According to ML-r2SCAN with HSE06's shift, a-Si0.39Sr0.23Ca0.22Al0.16O1.47 (remark: a learned potential made the glass; this method failed a lab check) has an estimated Tauc bandgap Eg of 6.01 eV. At the ML-r2SCAN with HSE06's shift level, a-Hf0.71Ti0.23Ta0.06O2.03 (remark: a learned potential made the glass; this method failed a lab check) shows an estimated Tauc bandgap Eg of 4.33 eV. According to ML-r2SCAN with HSE06's shift, amorphous Ge46Si10Sb6Te38 (remark: a learned potential made the glass; this method failed a lab check) has an estimated Tauc bandgap Eg of 0.46 eV. According to ML-r2SCAN with HSE06's shift, a-Sn0.49Si0.22Mg0.17W0.12O1.95 (remark: a learned potential made the glass; this method failed a lab check) has an estimated Tauc bandgap Eg of 3.73 eV. According to ML-r2SCAN with HSE06's shift, amorphous silicon aluminum zirconium oxynitride (Al/(Si+Al+Zr) = 0.2, Zr/(Si+Al+Zr) = 0.11, N/(N+O) = 0.57) (remark: a learned potential made the glass; this method failed a lab check) has an estimated Tauc bandgap Eg of 3.80 eV. At the ML-r2SCAN with HSE06's shift level, amorphous Si73La27 oxynitride with 48% N (remark: a learned potential made the glass; this method failed a lab check) shows an estimated Tauc bandgap Eg of 4.57 eV. At the ML-r2SCAN with HSE06's shift level, a-La0.61Nb0.23Ta0.16O1.89 (remark: a learned potential made the glass; this method failed a lab check) shows an estimated Tauc bandgap Eg of 4.75 eV. According to ML-r2SCAN with HSE06's shift, amorphous Sr93Mo7 oxynitride with 10% N (remark: a learned potential made the glass; this method failed a lab check) has an estimated Tauc bandgap Eg of 3.12 eV. At the ML-r2SCAN with HSE06's shift level, amorphous Zr42Y25Al20Pb13 oxide (remark: a learned potential made the glass; this method failed a lab check) shows an estimated Tauc bandgap Eg of 4.26 eV. At the ML-r2SCAN with HSE06's shift level, amorphous silicon aluminum oxynitride (Al/(Si+Al) = 0.35, N/(N+O) = 0.39) (remark: a learned potential made the glass; this method failed a lab check) shows an estimated Tauc bandgap Eg of 5.36 eV. At the ML-r2SCAN with HSE06's shift level, amorphous hafnium magnesium aluminum oxynitride (Mg/(Hf+Mg+Al) = 0.15, Al/(Hf+Mg+Al) = 0.03, N/(N+O) = 0.31) (remark: a learned potential made the glass; this method failed a lab check) shows an estimated Tauc bandgap Eg of 3.70 eV. According to ML-r2SCAN with HSE06's shift, a-P0.64Ti0.12Ga0.13Si0.11O2.255 (remark: a learned potential made the glass; this method failed a lab check) has an estimated Tauc bandgap Eg of 4.37 eV. According to ML-r2SCAN with HSE06's shift, a-Ti0.35Nb0.29Zr0.25La0.11O2.09 (remark: a learned potential made the glass; this method failed a lab check) has an estimated Tauc bandgap Eg of 4.24 eV. At the ML-r2SCAN with HSE06's shift level, amorphous hafnium silicon magnesium oxynitride (Si/(Hf+Si+Mg) = 0.39, Mg/(Hf+Si+Mg) = 0.16, N/(N+O) = 0.24) (remark: a learned potential made the glass; this method failed a lab check) shows an estimated Tauc bandgap Eg of 4.39 eV. At the ML-r2SCAN with HSE06's shift level, amorphous silicon hafnium oxynitride (Hf/(Si+Hf) = 0.49, N/(N+O) = 0.42) (remark: a learned potential made the glass; this method failed a lab check) shows an estimated Tauc bandgap Eg of 4.01 eV. At the ML-r2SCAN with HSE06's shift level, amorphous La47Si41Mg12 oxynitride with 22% N (remark: a learned potential made the glass; this method failed a lab check) shows an estimated Tauc bandgap Eg of 4.36 eV.